Rough figures, taken from calculations and perturbed at random

- bixbyite Sc2O3, F_O-H_i complex: approximate HSE06 CBM-referenced depth of ε(-1/-2) -0.55 eV
- hexagonal BN, Al on B's site next to a vacancy of B: approximate HSE06 (remark: v_B can rearrange into a lower defect) binding energy of the complex formed via Al_B(0) + v_B(-1) → Al_B–v_B(-1) 1.59 eV
- 2H-WS2 in P63/mmc, C on S's site next to C on S's site: approximate HSE06 transition level for 0/-1 relative to the VBM 0.07 eV
- alpha-Al2O3 in R-3c, nearest-neighbor pair of a missing aluminum atom and nitrogen at an oxygen site: approximate HSE06 (remark: N_O–v_Al(-4) may not be converged; N_O–v_Al can rearrange into a lower defect; v_Al can rearrange into a lower defect) complex binding energy, N_O(-1) + v_Al(-3) → N_O–v_Al(-4) -1.19 eV
- bixbyite In2O3, nearest-neighbour pair of a single C atom replacing O and the Zn-on-In substitution: approximate HSE06 (remark: C_O–Zn_In(+5) may not be converged; C_O(+6) may not be converged; the host may rearrange around Zn_In(+1)) complex binding energy with E_F at the host's own trapped hole's level 2.24 eV
- wurtzite AlN, C on N's site next to Ti on Al's site: approximate HSE06 (remark: C_N–Ti_Al(+4) may not be converged) thermodynamic charge transition level (+4/+1) from the valence band 0.06 eV
- monoclinic HfO2, La_Hf-H_i complex: approximate HSE06 pair binding energy (La_Hf(-1) + H_i(-1) → La_Hf–H_i(-2)) 0.21 eV
- W, N_i, bcc: approximate r2SCAN migration enthalpy (in all three dimensions) 0.68 eV
- ZnS in F-43m, interstitial F atom in the -1 charge state, zinc-blende: approximate r2SCAN migration enthalpy (in all three dimensions) 0.67 eV
- zinc-blende BAs, single H interstitial with a single B vacancy as its nearest neighbour: approximate HSE06 energy lowering upon pairing, v_B(-1) + H_i(-1) → v_B–H_i(-2) 2.75 eV
- hexagonal La2O3, Zr on La's site next to a vacancy of La: approximate HSE06 (remark: the host may rearrange around Zr_La–v_La(+1); the host may rearrange around Zr_La–v_La(0)) +1/0 charge-state transition energy above the VBM 0.9 eV
- monoclinic ZrO2, nearest-neighbor pair of a silicon atom occupying a zirconium site and substitutional niobium on the zirconium sublattice: approximate HSE06 (remark: some electrons of Nb_Zr–Si_Zr(-2) may be the host's own) transition level above valence band (-2/-3) 4.66 eV
- 2H-WSe2, single H interstitial next to a vacancy left by a missing W atom: approximate HSE06 binding energy (positive if they attract) (v_W(0) + H_i(+1) → v_W–H_i(+1)) -0.04 eV
- 4H-SiC, N on C's site next to a vacancy of C: approximate HSE06 transition level above valence band (+3/+2) 0.98 eV
- α-quartz SiO2, C_Si-Mg_Si complex: approximate HSE06 (remark: C_Si–Mg_Si can rearrange into a lower defect) thermodynamic charge transition level (0/-1) from the valence band 2.66 eV
- wurtzite GaN in P63mc, Mn_Ga substitutional defect as a nearest neighbour of substitutional O on the N site: approximate HSE06 binding energy (positive if they attract) (Fermi level at the valence band's top) -0.66 eV
- rutile SnO2, Ga_Sn-Zn_Sn complex: approximate HSE06 defect-pair binding energy for Ga_Sn(-1) + Zn_Sn(-1) → Ga_Sn–Zn_Sn(-2) 0.69 eV
- HfZrO4 in Pc, one F atom in place of a host O atom with one Sc atom in place of a host Hf atom as its nearest neighbour, an ordered alloy: approximate HSE06 fixed-charge binding energy for F_O(+1) + Sc_Hf(-1) → F_O–Sc_Hf(0) 0.67 eV
- alpha-BeO, Li_Be substitution: approximate HSE06 ε(+1/0) − E_V -0.09 eV
- zinc-blende GaAs, N replacing an As atom paired with Si replacing a Ga atom: approximate HSE06 binding energy in the neutral charge state -0.27 eV
- GeO2 in P42/mnm, migration of interstitial Co, rutile, charge +2, unpaired electrons: 1: approximate r2SCAN (remark: By the program's test, r2SCAN's top is a crossing of two electronic states, and not a smooth saddle; If the spin changes on the way, to 3 unpaired electrons, the barrier in r2SCAN could be as low as 0.66 eV; If the spin changes on the way, to 3 unpaired electrons, the barrier in HSE06 could be as low as 0.41 eV) migration barrier (along [0 0 1]) 1.5 eV
- Ag in Fm-3m, migration of interstitial He, fcc: approximate r2SCAN migration enthalpy (in all three dimensions) 0.24 eV
- β-Ga2O3, Al_Ga-Ca_Ga complex: approximate HSE06 binding energy evaluated at the host's own trapped hole's level -0.13 eV
- CdTe in F-43m, H in interstitial configuration [-1], zinc-blende: approximate r2SCAN diffusion barrier (in all three dimensions) 1.19 eV